Neural-network predictions for possibly hypothetical materials (not first-principles results).

[ML-r2SCAN+rVV10] Pt2TeSe4 (#12): mean interband ε2 from 800 to 2500 nm = 23
[ML-r²SCAN] Sc3GaZr2 (#164): width of hyperbolic range = 0.00 eV
[ML-r²SCAN] TlCuCs (#14): states at Fermi level with spin-orbit coupling = 0.41 per eV per atom
[ML-r²SCAN] Cd2As2O7 (#12): elastic constant (C66) = 26 GPa